Approximate values: calculated results with some random noise added.

System: Te substituting for As or P at the In₀.₅Ga₀.₅P/GaAs(001) interface (at a coverage of 0.78 × 10¹⁴ atoms cm⁻²); functional: approximate DFT (r2SCAN); segregation energy (from the interior of GaAs): -0.05 eV.
Note that the approximate DFT (r2SCAN) lowest energy found relative to the nearest pair (charge -1, 4.54 Å apart) for C on N's site next to In on Ga's site in wurtzite GaN (P63mc) is about 0.0 eV.
For the binding energy (positive if they attract) (Fermi level at the valence band's top) for As on Si's site next to B on Ge's site in zinc-blende SiGe (F-43m, an ordered alloy), the approximate hybrid DFT (HSE06) value is about 0.1 eV.
This section concerns the Si_Al–V_N complex in wurtzite AlN, whose binding energy (positive if they attract) (between neutral defects) in approximate hybrid DFT (HSE06) is 1.92 eV.
According to approximate r2SCAN (Ansatz, on a learned potential's structure, coarse mesh), the segregation energy per defect for Ir Σ11(113) with Si_Ir at the tight GB site equals about -0.59 eV.
Density functional theory with approximate PBE0 puts the transition level above valence band (+1/0) for the Ti_Hf–Zr_Hf complex in monoclinic HfO₂ (P2₁/c) at about 0.5 eV.
